# Predictions of a model fitted to DFT (not simulated directly)

## bilayer of Th₂PS₂
ML-r2SCAN+rVV10 results
remark: this method failed a lab check
work of adhesion: 0.305 J/m2

## AsLa₃Te₆ [P6₃22]
ML-r2SCAN+rVV10 results
formation enthalpy: -1.34 eV/atom